1. orthorhombic BeScAlTiO₆ (Pna2₁, #33): ML-DFT-r2SCAN bulk modulus 199 GPa
2. orthorhombic YZn₁₀Ga₂ (Fmmm, #69): ML-DFT-r2SCAN bulk modulus 91 GPa
3. a-Ta-Y-O (cation ratio Ta:Y = 69:31): ML-DFT-r2SCAN (remark: a learned potential made the glass) static dielectric constant 18.8
4. monoclinic Nb₆Si₆Ir₄Pt₂Rh₇(010) (Cm, #8): ML-DFT-r2SCAN work function 4.53 eV